amorphous Se63Te24Nb13 / ML-r²SCAN with HSE06's shift (remark: a learned potential made the glass; this method failed a lab check) / predicted optical gap E_opt from Tauc extrapolation 1.03 eV